ML-r2SCAN gives Na4ZnW3O12 (001) (P-1) a VBM depth below vacuum of 6.80 eV.
ML-r2SCAN predicts that the (Dy_Li + Li_Dy) defect complex in LiDyO2 (P21/c) (charge: 0) has a close anti-site pair energy of 2.02 eV.
ML-r²SCAN+rVV10 with HSE06 band edges predicts that Pm-3n Nb3Ge(111) on Pmn21 Cu2CdSiSe4(110) (remark: this method failed a lab check) has a Schottky barrier to the conduction band of 0.58 eV.
ML-r²SCAN+U predicts that Li10V2Fe3O12 (Ama2) has a B0 of 108 GPa.
ML-r2SCAN predicts that YMg4Si (Amm2) has a shear elastic modulus of 31.3 GPa.
ML-HSE06+SOC gives a Zn0.875Cd0.125Se/Al0.3125Ga0.6875As heterostructure, coherently strained to (001)-oriented InP (remark: this method failed a lab check) an electron barrier from the first layer into the second layer of 0.06 eV.
ML-r2SCAN gives the Ta3Si/Si (111) interface, with segregated Ir a specific interfacial energy of 0.44 J/m².
ML-r²SCAN+rVV10 predicts that C5H4O2N2 (P21) has a B0 of 15.1 GPa.
ML-r2SCAN predicts that Yb4TiGeO10 (Cm) has a r2SCAN high-frequency relative permittivity of 4.41.
ML-HSEsol gives Tl2Cu2CaS4 (Ibam) an estimated electronic band gap of 0.26 eV.
ML-r²SCAN+rVV10 with HSE06 band edges predicts that LiCl (100) [Fm-3m] covered by Nb5Se4 (110) [I4/m] (remark: this method failed a lab check) has a Schottky barrier to the conduction band of 3.35 eV.
ML-r2SCAN predicts that Fe5Co2Pd5 (P4/mmm) has a plasma frequency of 5.96 eV.